Predictions of a model fitted to DFT for known or invented materials (not first-principles results).

- Sr2Rh3AgSi4 in P-4m2: ML-r2SCAN meta-GGA absorption cross section per particle volume (C_abs/V) for a small sphere immersed in water, 400 to 700 nm 31.7 μm²/μm³
- Ca2Ni3Ge8Rh5 in P6/m: ML-r2SCAN meta-GGA absorption cross section per particle volume (C_abs/V) for a small sphere immersed in water, 400 to 700 nm 14.1 μm²/μm³
- CeNaAsO in P4/nmm: ML-r2SCAN meta-GGA absorption cross section per particle volume (C_abs/V) for a small sphere immersed in water, 400 to 700 nm 15.5 μm²/μm³
- Mn3NiRh12 in P4/mmm: ML-r2SCAN meta-GGA absorption cross section per particle volume (C_abs/V) for a small sphere immersed in water, 400 to 700 nm 8.90 μm²/μm³
- Sr4GaS3 in Pnma: ML-r2SCAN meta-GGA absorption cross section per particle volume (C_abs/V) for a small sphere immersed in water, 400 to 700 nm 12.0 μm²/μm³
- Pr2Ta3Al4Zn3Sn3Pt in P4mm: ML-r2SCAN meta-GGA absorption cross section per particle volume (C_abs/V) for a small sphere immersed in water, 400 to 700 nm 12.0 μm²/μm³
- PaAuNi in P-6m2: ML-r2SCAN meta-GGA absorption cross section per particle volume (C_abs/V) for a small sphere immersed in water, 400 to 700 nm 13.1 μm²/μm³
- Y2IrZn3 in Cm: ML-r2SCAN meta-GGA absorption cross section per particle volume (C_abs/V) for a small sphere immersed in water, 400 to 700 nm 19.0 μm²/μm³
- Na5Y5Ga12Si2 in R3m: ML-r2SCAN+rVV10 absorption cross section per particle volume (C_abs/V) for a small sphere immersed in water, 400 to 700 nm 12.5 μm²/μm³
- InCu2Zn3 in P6/mmm: ML-r2SCAN meta-GGA absorption cross section per particle volume (C_abs/V) for a small sphere immersed in water, 400 to 700 nm 10.3 μm²/μm³
- Zn3GaIn in P63mc: ML-r2SCAN meta-GGA absorption cross section per particle volume (C_abs/V) for a small sphere immersed in water, 400 to 700 nm 3.15 μm²/μm³
- Ba4Al3Zn5 in P-6m2: ML-r2SCAN meta-GGA absorption cross section per particle volume (C_abs/V) for a small sphere immersed in water, 400 to 700 nm 22.8 μm²/μm³
- Rh4Zn3Ge in Im-3m: ML-r2SCAN meta-GGA absorption cross section per particle volume (C_abs/V) for a small sphere immersed in water, 400 to 700 nm 16.1 μm²/μm³
- BaLa2Se3 in Immm: ML-r2SCAN+rVV10 absorption cross section per particle volume (C_abs/V) for a small sphere immersed in water, 400 to 700 nm 13.8 μm²/μm³
- Pd8InAl2 in Imm2: ML-r2SCAN meta-GGA absorption cross section per particle volume (C_abs/V) for a small sphere immersed in water, 400 to 700 nm 20.0 μm²/μm³
- MoGaGe in Cmcm: ML-r2SCAN meta-GGA absorption cross section per particle volume (C_abs/V) for a small sphere immersed in water, 400 to 700 nm 6.50 μm²/μm³
- TaNbNiS6 in Amm2: ML-r2SCAN+rVV10 absorption cross section per particle volume (C_abs/V) for a small sphere immersed in water, 400 to 700 nm 9.9 μm²/μm³
- La3ScAu8 in P3m1: ML-r2SCAN meta-GGA absorption cross section per particle volume (C_abs/V) for a small sphere immersed in water, 400 to 700 nm 22.2 μm²/μm³
- BaNNi2 in Fm-3m: ML-r2SCAN meta-GGA absorption cross section per particle volume (C_abs/V) for a small sphere immersed in water, 400 to 700 nm 21.2 μm²/μm³
- Co2AlSi in Pm-3m: ML-r2SCAN meta-GGA absorption cross section per particle volume (C_abs/V) for a small sphere immersed in water, 400 to 700 nm 12.9 μm²/μm³
- CaTl2 in P63/mmc: ML-r2SCAN meta-GGA absorption cross section per particle volume (C_abs/V) for a small sphere immersed in water, 400 to 700 nm 13.6 μm²/μm³
- Sc4CoSb2Ag in P-3m1: ML-r2SCAN meta-GGA absorption cross section per particle volume (C_abs/V) for a small sphere immersed in water, 400 to 700 nm 13.7 μm²/μm³
- Mg3Pd4Se4 in Pmmm: ML-r2SCAN+rVV10 absorption cross section per particle volume (C_abs/V) for a small sphere immersed in water, 400 to 700 nm 15.8 μm²/μm³
- La2Zn2In in P4/mbm: ML-r2SCAN meta-GGA absorption cross section per particle volume (C_abs/V) for a small sphere immersed in water, 400 to 700 nm 19.5 μm²/μm³